Estimates for ideal, clean interfaces

{"compound": "orthorhombic SrCaGe(100)/trigonal MgBe₂N₂(0001) junction", "method": "ML-estimated r²SCAN+rVV10", "work of separation per unit area [J/m2]": 0.44}
{"compound": "orthorhombic MoGe₂(001)/orthorhombic Pd₇Se₄(110) junction", "method": "ML-estimated r²SCAN+rVV10", "work of separation per unit area [J/m2]": 2.8}
{"compound": "body-centered cubic Mo(110)/hexagonal close-packed Os(0001) junction", "method": "ML-estimated r²SCAN+rVV10", "work of separation per unit area [J/m2]": 6.02}
{"compound": "cubic HfO₂(110)/monoclinic BaBiO₃(10-1) junction", "method": "ML-estimated r²SCAN+rVV10", "work of separation per unit area [J/m2]": 2.04}
{"compound": "WC-type ZrTe(10-10)/monoclinic Bi₂In₄S₉(001) junction", "method": "ML-estimated r²SCAN+rVV10", "remark": "this method failed a lab check: work of separation", "work of separation per unit area [J/m2]": 0.5}
{"compound": "L12-ordered CuAu₃(110)/FeB-type TiB(210) junction", "method": "ML-estimated r²SCAN+rVV10", "work of separation per unit area [J/m2]": 3.42}
{"compound": "orthorhombic Pt₂Ge₃(100)/hexagonal GaN(10-10) junction", "method": "ML-estimated r²SCAN+rVV10", "remark": "this method failed a lab check: work of separation", "work of separation per unit area [J/m2]": 1.94}
{"compound": "P63/mmc Ti2InN(0001) on Fm-3m Rh(111)", "method": "ML-estimated r²SCAN+rVV10", "work of separation per unit area [J/m2]": 6.13}
{"compound": "tetragonal CsN₃(100)/trigonal La₂O₃(0001) junction", "method": "ML-estimated r²SCAN+rVV10", "work of separation per unit area [J/m2]": 0.51}
{"compound": "I4/mmm HfH2(112) on C2/c Ta2O5(100)", "method": "ML-estimated r²SCAN+rVV10", "remark": "this method failed a lab check: work of separation", "work of separation per unit area [J/m2]": 1.95}
{"compound": "rhombohedral MoB₂(10-11)/cubic C(100) junction", "method": "ML-estimated r²SCAN+rVV10", "remark": "this method failed a lab check: work of separation", "work of separation per unit area [J/m2]": 5.57}
{"compound": "Fm-3m Ac(111) on Pm-3n V3Sb(111)", "method": "ML-estimated r²SCAN+rVV10", "work of separation per unit area [J/m2]": 2.54}
{"compound": "B1 NdTe(100)/B1 LaBi(100) junction", "method": "ML-estimated r²SCAN+rVV10", "work of separation per unit area [J/m2]": 1.35}
{"compound": "Fd-3m YPt2(100) on Fdd2 Y3Ge5(010)", "method": "ML-estimated r²SCAN+rVV10", "work of separation per unit area [J/m2]": 2.38}
{"compound": "P4/mmm PdHg(101) on Im-3m Mo(110)", "method": "ML-estimated r²SCAN+rVV10", "work of separation per unit area [J/m2]": 3.43}
{"compound": "cubic Fe₄N(110)/monoclinic LaTaO₄(100) junction", "method": "ML-estimated r²SCAN+rVV10", "remark": "this method failed a lab check: work of separation", "work of separation per unit area [J/m2]": 1.66}